Estimated by a model fitted to DFT

We ran estimated HSE06 on the Bi_Ge-Zn_Ge complex in α-Ge and found that its binding energy (positive if they attract) (Bi_Ge(+1) + Zn_Ge(-2) → Bi_Ge–Zn_Ge(-1)) is 0.8 eV. When a complex of Cu substituting for Ti and one B atom in place of a host Ti atom at nearest-neighbour separation in anatase TiO2 is calculated with ML-HSE06, the fixed-charge binding energy for B_Ti(-1) + Cu_Ti(-2) → B_Ti–Cu_Ti(-3) is 0.35 eV. When the Na_i defect in the first coordination shell of substitutional B on the Hf site in HfO2 (Pca21) is calculated with surrogate HSE06, the binding energy (positive if they attract) (B_Hf(-1) + Na_i(+1) → B_Hf–Na_i(0)) is 1.29 eV. When a nearest-neighbor pair of substitutional Y on the Al sublattice and Ba substituting for Al in wurtzite AlN (P63mc) is calculated with ML-estimated HSE06, the binding energy (positive if they attract) (Ba_Al(+2) + Y_Al(0) → Ba_Al–Y_Al(+2)) is 0.12 eV.